Machine-learning estimates, not calculations

Calculations on Pd(111) on Ni₂Si(101) (Co2Si type) with ML-predicted r²SCAN+rVV10 (remark: this method has passed no lab check, and failed one on pairs that react) yield a W_sep of 4.24 J/m^2.

Calculations on Ama2 Sr₂GeSe₄(010) covered by Fm3̄m Cu(100) with ML-predicted r²SCAN+rVV10 (remark: this method failed a lab check: work of separation) yield a W_sep of 0.94 J/m^2.